Estimated by a model fitted to DFT

{"formula": "BN", "sg": "F-43m", "case": "Ge migration by the interstitial mechanism, zinc-blende, charge 0", "xc": "ML-predicted DFT (r2SCAN)", "migration barrier [eV]": 1.91}
{"formula": "beta-Si₃N₄", "case": "B–Zn complex (BSi–ZnSi)", "xc": "estimated hybrid DFT (HSE06)", "remark": "shallow levels aren't counted", "trap level Et − Ev (0/-1) [eV]": 0.64}
{"formula": "zircon-type HfSiO₄", "case": "C–Ga complex (CO–GaHf)", "xc": "surrogate hybrid DFT (HSE06)", "binding energy (energy cost of separating the pair) for Fermi level in the middle of the gap [eV]": 0.79}
{"formula": "monoclinic ZrO₂", "case": "As–Ge complex (AsO–GeZr)", "xc": "ML-hybrid DFT (HSE06)", "binding energy (energy cost of separating the pair) for As(O)⁺³ + Ge(Zr)⁰ -> (As(O)-Ge(Zr))⁺³ [eV]": 2.2}
{"formula": "polar orthorhombic HfO₂", "sg": "Pca2₁, no. 29", "case": "Se diffusing interstitially, q=-2", "xc": "ML-predicted DFT (r2SCAN)", "migration barrier [eV]": 1.14}
{"formula": "corundum Al₂O₃", "sg": "R-3c, no. 167", "case": "Mn diffusing interstitially, q=+2", "xc": "ML-predicted DFT (r2SCAN)", "migration barrier [eV]": 3.53}
{"formula": "In2O3", "sg": "Ia-3", "case": "Mo migration by the interstitial mechanism, bixbyite, charge +4", "xc": "ML-estimated DFT (r2SCAN)", "migration barrier [eV]": 1.66}
{"formula": "α-quartz SiO₂", "sg": "P3₂21, no. 154", "case": "B–Hf complex (BSi–HfSi)", "xc": "ML-estimated hybrid DFT (HSE06)", "binding energy (energy cost of separating the pair) for B(Si)⁺¹ + Hf(Si)⁰ -> (B(Si)-Hf(Si))⁺¹ [eV]": 0.59}
{"formula": "4H-SiC", "case": "Au–Fe complex (Au(Si)–Feᵢ)", "xc": "ML-estimated hybrid DFT (HSE06)", "remark": "shallow levels aren't counted", "trap depth Ec − Et (-1/-2) [eV]": 0.55}
{"formula": "rutile (TiO₂)", "case": "O–Na complex (O(Ti)–Naᵢ)", "xc": "estimated hybrid DFT (HSE06)", "remark": "shallow levels aren't counted", "trap level Et − Ev (+3/+2) [eV]": 0.81}
{"formula": "rutile SnO2", "sg": "P42/mnm", "case": "In on Sn's site next to interstitial Co", "xc": "estimated hybrid DFT (HSE06)", "remark": "shallow levels aren't counted", "trap level Et − Ev (+2/+1) [eV]": 0.84}
{"formula": "molybdenite (MoS₂)", "sg": "P6₃/mmc, no. 194", "case": "F–Fe complex (F(S)–Feᵢ)", "xc": "surrogate hybrid DFT (HSE06)", "binding energy (energy cost of separating the pair) for F(S)⁻¹ + Feᵢ⁰ -> (F(S)-Feᵢ)⁻¹ [eV]": 0.93}
{"formula": "zinc-blende GaAs", "case": "Be–Mn complex (BeGa–MnGa)", "xc": "estimated hybrid DFT (HSE06)", "remark": "shallow levels aren't counted", "trap depth Ec − Et (0/-1) [eV]": 0.99}
{"formula": "α-quartz GeO₂", "sg": "P3₁21, no. 152", "case": "W diffusing interstitially, q=+4", "xc": "surrogate DFT (r2SCAN)", "migration barrier [eV]": 1.6}
{"formula": "3C-GaP", "case": "Cl–Zn complex (ClP–ZnGa)", "xc": "ML-hybrid DFT (HSE06)", "binding energy (energy cost of separating the pair) for neutral defects [eV]": 2.4}
{"formula": "C", "sg": "Fd-3m, no. 227", "case": "S–N complex (S(C)–Nᵢ)", "xc": "ML-hybrid DFT (HSE06)", "remark": "shallow levels aren't counted", "trap depth Ec − Et (+1/0) [eV]": 1.77}
{"formula": "beta-Ga₂O₃", "case": "Cl–Li complex (ClO–LiGa)", "xc": "ML-hybrid DFT (HSE06)", "binding energy (energy cost of separating the pair) for Fermi level at the host's own trapped hole's level [eV]": 0.79}
{"formula": "zinc-blende AlAs", "sg": "F-43m, no. 216", "case": "Sn substituting for Al complexed with vanadium in an interstitial position", "xc": "ML-estimated hybrid DFT (HSE06)", "binding energy (energy cost of separating the pair) for neutral defects [eV]": 0.35}
{"formula": "wurtzite AlN", "case": "La–Zn complex (LaAl–ZnAl)", "xc": "surrogate hybrid DFT (HSE06)", "binding energy (energy cost of separating the pair) for neutral defects [eV]": 0.5}
{"formula": "InGaZnO4", "sg": "P2/m", "case": "Al on Ga's site next to Hf on Ga's site, an ordered alloy", "xc": "ML-estimated hybrid DFT (HSE06)", "binding energy (energy cost of separating the pair) for Fermi level in the middle of the gap [eV]": 0.08}
{"formula": "diamond-cubic Ge", "sg": "Fd-3m", "case": "vanadium (V, which isn't a vacancy) on Ge's site next to interstitial C", "xc": "estimated hybrid DFT (HSE06)", "remark": "shallow levels aren't counted", "trap level Et − Ev (0/-1) [eV]": 0.45}
{"formula": "cubic ZnTe", "case": "Cl–Na complex (Clᵢ–Naᵢ)", "xc": "ML-hybrid DFT (HSE06)", "remark": "shallow levels aren't counted", "trap level Et − Ev (+2/0) [eV]": 0.2}
{"formula": "CuAu-I ordered In₀.₅Ga₀.₅As", "case": "Nb–Co complex (Nb(Ga)–Coᵢ), ordered alloy phase", "xc": "ML-hybrid DFT (HSE06)", "binding energy (energy cost of separating the pair) for neutral defects [eV]": 0.3}
{"formula": "fluorite CaF₂", "case": "Si–vacancy complex (SiCa–VCa)", "xc": "ML-hybrid DFT (HSE06)", "binding energy (energy cost of separating the pair) for Si(Ca)⁻² + V(Ca)⁻² -> (Si(Ca)-V(Ca))⁻⁴ [eV]": -0.91}
{"formula": "diamond cubic Si", "case": "K–S complex (KSi–SSi)", "xc": "estimated hybrid DFT (HSE06)", "remark": "shallow levels aren't counted", "trap level Et − Ev (+1/0) [eV]": 0.42}
{"formula": "wurtzite GaN", "sg": "P63mc", "case": "Hf on Ga's site next to interstitial F", "xc": "ML-estimated hybrid DFT (HSE06)", "binding energy (energy cost of separating the pair) for Hf(Ga)⁺¹ + Fᵢ⁰ -> (Hf(Ga)-Fᵢ)⁺¹ [eV]": 0.58}
{"formula": "wurtzite ZnO", "sg": "P63mc", "case": "Ge on Zn's site next to a vacancy of O", "xc": "ML-hybrid DFT (HSE06)", "remark": "shallow levels aren't counted", "trap depth Ec − Et (+4/+2) [eV]": 2.08}
{"formula": "zinc-blende BAs", "case": "vacancy–Cr complex (V(As)–Crᵢ)", "xc": "ML-predicted hybrid DFT (HSE06)", "binding energy (energy cost of separating the pair) for neutral defects [eV]": 2.99}
{"formula": "tetragonal SrTiO₃", "case": "Se–Si complex (SeO–SiSr)", "xc": "ML-predicted hybrid DFT (HSE06)", "remark": "shallow levels aren't counted", "trap level Et − Ev (+6/+4) [eV]": 0.89}
{"formula": "zinc-blende CdTe", "sg": "F-43m", "case": "Sc on Cd's site next to interstitial K", "xc": "ML-estimated hybrid DFT (HSE06)", "binding energy (energy cost of separating the pair) for Sc(Cd)⁺¹ + Kᵢ⁺¹ -> (Sc(Cd)-Kᵢ)⁺² [eV]": -0.24}
{"formula": "HfZrO4", "sg": "Pc", "case": "Ba on Hf's site next to a vacancy of Hf, an ordered alloy", "xc": "surrogate hybrid DFT (HSE06)", "remark": "shallow levels aren't counted", "trap level Et − Ev (-2/-4) [eV]": 2.1}
{"formula": "cubic Sc₂O₃", "sg": "Ia-3, no. 206", "case": "B–Ta complex (BSc–TaSc)", "xc": "ML-estimated hybrid DFT (HSE06)", "remark": "shallow levels aren't counted", "trap depth Ec − Et (+3/+2) [eV]": 5.49}